# Estimates from a network trained on simulations for possibly hypothetical materials (not first-principles results)

When MnLaF$_6$ (C2/m) is calculated with ML-r2SCAN+U+rVV10, the magnetic polarization J is 0.359 T.